compound	symmetry	theory	modulus of rigidity [GPa]
MnAuSe4	P2_1/c, monoclinic	ML-r²SCAN	24
Eu8Al2In14GaIr7	Cmcm	ML-r²SCAN	36